At the ML-r²SCAN level, melt-quenched amorphous Si–Ba–O–N (33.4 at.% Si, 5 at.% Ba, 41.3 at.% O and 20.3 at.% N) (remark: a learned potential made the glass) shows a static dielectric constant of 7.07. According to ML-r²SCAN, melt-quenched amorphous Al–Ge–O (33 at.% Al, 5.8 at.% Ge and 61.2 at.% O) (remark: a learned potential made the glass) has a static dielectric constant of 8.8. At the ML-r²SCAN level, melt-quenched amorphous AsTeSe (atomic ratio As:Te:Se = 18:15:67) (remark: a learned potential made the glass) shows a static dielectric constant of 13.6. At the ML-r²SCAN level, amorphous Ni74Si26 oxide (remark: a learned potential made the glass) shows a static dielectric constant of 9.3. According to ML-r²SCAN, melt-quenched amorphous Al–Zn–In–O (22.7 at.% Al, 10.1 at.% Zn, 9.2 at.% In and 58 at.% O) (remark: a learned potential made the glass) has a static dielectric constant of 10.9. According to ML-r²SCAN, melt-quenched amorphous Zn–W–In–O (24.5 at.% Zn, 11.1 at.% W, 2.7 at.% In and 61.8 at.% O) (remark: a learned potential made the glass) has a static dielectric constant of 13.0. At the ML-r²SCAN level, melt-quenched amorphous Ta–Hf–Zr–O (19 at.% Ta, 6 at.% Hf, 5.1 at.% Zr and 69.8 at.% O) (remark: a learned potential made the glass) shows a static dielectric constant of 19.3. According to ML-r²SCAN, melt-quenched amorphous Si–Mg–O–N (27.4 at.% Si, 11.2 at.% Mg, 52.2 at.% O and 9.2 at.% N) (remark: a learned potential made the glass) has a static dielectric constant of 6.38. At the ML-r²SCAN level, melt-quenched amorphous PbPSe (atomic ratio Pb:P:Se = 22:66:12) (remark: a learned potential made the glass) shows a static dielectric constant of 22.2. According to ML-r²SCAN, melt-quenched amorphous Te–Nb–Hf–O (19.84 at.% Te, 11.02 at.% Nb, 0.63 at.% Hf and 68.5 at.% O) (remark: a learned potential made the glass) has a static dielectric constant of 25.5. According to ML-r²SCAN, amorphous Zn57Ge21Al12W10 oxide (remark: a learned potential made the glass) has a static dielectric constant of 11.4. At the ML-r²SCAN level, melt-quenched amorphous GaGeAsSe (atomic ratio Ga:Ge:As:Se = 13:32:18:37) (remark: a learned potential made the glass) shows a static dielectric constant of 18.0. According to ML-r²SCAN, amorphous B75In25 oxide (remark: a learned potential made the glass) has a static dielectric constant of 6.81. At the ML-r²SCAN level, amorphous Zr74Si20Ni6 oxide (remark: a learned potential made the glass) shows a static dielectric constant of 18.2. At the ML-r²SCAN level, amorphous Ni66Te30Hf4 oxide (remark: a learned potential made the glass) shows a static dielectric constant of 14.7. At the ML-r²SCAN level, amorphous Zn72Al17Ta11 oxide (remark: a learned potential made the glass) shows a static dielectric constant of 13.2.